Estimates, from a fitted model

Each compound, then its ML-estimated Debye temperature θ_D [kelvin]
Sr2CuTe0.31Mo0.69O6: 392
CuIr2Te2.8S1.2: 176
TmMo2Si2B: 460
Zr0.35Cu2.65 [Fd-3m]: 329
PrFeGe3: 302
Sr0.1Eu0.9Cl2: 217
SrCuSi3: 448
Mg2NbInO6: 543
NdCrSn3: 197
In0.2Sn0.8Te: 185
Bi2PdTe0.1Pt0.9: 162
Zr2Al2Ti: 387